These notes report only estimates from a machine-learned model of what the named methods would give, not calculations or measurements. Some random noise has been added.

The estimated r2SCAN+rVV10 result for the work of separation of the Sb(0001)/Sc2O3(110) (bixbyite structure) stack with 7.3 atoms/nm² of H between the layers (remark: this method failed a lab check: a work of adhesion's change between two substrates) is 0.39 J/m².
The value we adopt for the estimated r2SCAN+rVV10 impurity-modified work of separation of molybdenum disilicide-type MoSi2(101) covered first with O at 0.42 monolayer coverage and then with Al(111) (remark: this method has passed no lab check, and failed one on pairs that react) is 1.4 J/m².
We consider the 1NN complex of one C atom in an interstitial position with the B_i defect in SiGe (remark: all defects neutral), for which the estimated HSE06 defect-pair binding energy is 2.75 eV.
The entry for a monovacancy with one Be and three Mg substituted in its first shell in Ge records the estimated HSE06 cluster binding energy (isolated neutral vacancy and dopants minus the neutral cluster) as 3.61 eV.
Evaluating the segregation energy (energy change on moving the dopant from inside the semiconductor to its most stable interface site) for one B atom in place of a host Si atom placed at the Hf3Si2-on-Si(001) interface (remark: an idealized interface) with estimated r2SCAN gives about -1.4 eV.
The estimated HSE06 prediction for the neutral-pair binding energy (positive when the pair is more stable than its separate neutral parts) of the 1NN complex of an interstitial Sc atom with an extra Li atom between lattice sites in fluorite CeO2 is 1.31 eV.
Property: pair binding strength (energy by which the neutral pair lies below its separate neutral constituents); system: SiGe, ordered as zinc blende (the real alloy is random) containing a single Sb atom replacing Si and an extra Co atom between lattice sites as nearest neighbours; estimated HSE06 value: about 0.6 eV.
